Within ML-r2SCAN+rVV10 with HSE06 band edges, Pm-3m KTaO3(110) on P41212 SiO2(100) is found to have a conduction offset (film less substrate) of -3.00 eV.